Values estimated by a neural network (not calculations)

At the ML-r2SCAN level, largely disordered Ni3Cr on amorphous HfSiO4 with 7 O/nm² between them (remark: a learned potential made the glass) shows a work of separation W_sep without relaxation of 1.4 J/m^2. According to ML-r2SCAN+rVV10, Cd(0001) on WO3(001) (monoclinic tungsten trioxide structure) (remark: this method failed a lab check) has a work of separation of 0.6 J/m^2. According to ML-r2SCAN+rVV10, the (Ba_Al + Al_Ba) defect complex in Al2Ba3P4 (space group C2/c) (charge: 0) has an antisite pair formation energy (nearby sites) of 3.7 eV. According to ML-r2SCAN+rVV10 with HSE06 band edges, Rb2SnCl6(100) covered by Ni2Si(100) (remark: this method failed a lab check) has a Schottky barrier height for electrons of 0.5 eV. According to ML-r2SCAN, AgMo on an a-HfO2 substrate (remark: a learned potential made the glass; this method failed a lab check) has an effective gate work function φm,eff of 3.9 eV. According to ML-r2SCAN, amorphous 93.3SiO2-2.6Al2O3-4.1SrO (mol%) (remark: a learned potential made the glass) has a low-frequency dielectric constant of 4.4. At the ML-r2SCAN level, a-Zr53N40Ni7 (remark: a learned potential made the glass) shows a mass density of 6.5 g/cc. At the ML-r2SCAN+rVV10 level, the (001) surface of Hg2SiTe4 (space group I-42m) shows a surface energy per unit area of 0.3 J/m^2. At the ML-r2SCAN with HSE06 band edges level, Sc3In on an AlP(001) substrate (remark: this method failed a lab check) shows a Schottky barrier height for electrons of 0.3 eV. According to ML-r2SCAN+U+rVV10, Mn5Sr6O16 (space group Cmce) has an enthalpy of formation of -2.6 eV atom⁻¹. At the ML-r2SCAN with HSE06's shift level, a-Al0.67B0.33O0.448N0.701 (remark: a learned potential made the glass; this method failed a lab check) shows a predicted optical gap E_opt from Tauc extrapolation of 4.6 eV. According to ML-r2SCAN with HSE06 band edges, ErAu on GaN(000-1) (remark: this method failed a lab check; 4f levels left out) has a Schottky barrier height for electrons of 0.5 eV. At the ML-r2SCAN level, Nb3ScBa4O12 (space group Im-3m) shows an enthalpy of formation of -3.3 eV atom⁻¹. At the ML-r2SCAN and HSE06 level, Gd2SrO4 (space group Fd-3m) shows an optical permittivity ε_opt of 3.5. At the ML-HSE06 level, a v_O center in RhSrAsO6 (space group P312) (remark: further charges may be stable) shows a (1+/0) donor level above the valence band of 1.1 eV. According to ML-RPBE, the (001) surface of La5InSe4 (space group I4/mmm) has a hydrogen adsorption energy calculated with the RPBE functional of 0.0 eV. At the ML-r2SCAN with HSE06's shift level, a-Si0.83Ta0.13Y0.04O0.629N0.944 (remark: a learned potential made the glass; this method failed a lab check) shows a predicted optical gap E_opt from Tauc extrapolation of 3.7 eV. According to ML-r2SCAN+rVV10, amorphous 96Ta2O5-4La2O3 (mol%) (remark: a learned potential made the glass) has a formation energy of -3.1 eV atom⁻¹. According to ML-r2SCAN, HfLaSbO6 (space group P-31c) has an optical permittivity ε_opt of 3.8. According to ML-r2SCAN, a PbCaTeO6(11-22) slab (space group P312) has a valence band maximum below the vacuum level of 6.9 eV. According to ML-r2SCAN, Pr2TbTaN4 (space group C2/c) has a shear modulus G of 117 GPa. At the ML-PBEsol level, the (110) surface of BaSrCaWO6 (space group F-43m) shows a valence band maximum below the vacuum level of 5.3 eV. According to ML-r2SCAN+rVV10, Y3ScNiSbO9 (space group P21/m) has an enthalpy of formation of -3.1 eV atom⁻¹. According to ML-r2SCAN+rVV10 with HSE06 band edges, Ca4Sb2O(001) covered by Co2MnSi(110) (remark: this method failed a lab check) has a Schottky barrier height for electrons of 0.3 eV.